formula & symmetry & functional & m$_h$* [m₀] \\
\hline
KRhPbH$_6$ & No. 216 & ML-DFT (r2SCAN) & 1.4 \\